# Surrogate-model predictions for possibly hypothetical materials (not first-principles results)

a cubic FeRh(110)/rhombohedral BiAlO3(11-20) Schottky contact was studied in ML-r2SCAN+rVV10 with HSE06 band edges (remark: this method failed a lab check), where its φ_Bn equals 1.1 eV.
Ba2Ca2BiSbTe [I4mm] was studied in ML-r2SCAN and r2SCAN+rVV10, where its high-frequency dielectric constant ε_∞ equals 9.
The Ru(Mg) defect in ordered Mg0.5Cd0.5Te [Pmc21] was studied in ML-r2SCAN+rVV10 with HSE06 band edges (remark: further charges may be stable), where its acceptor ionization energy (0/-) equals 1.8 eV.
Zn8SiAg8Sn3S15O5 [P-1] was studied in ML-r2SCAN meta-GGA, where its high-frequency dielectric constant ε_∞ equals 5.9.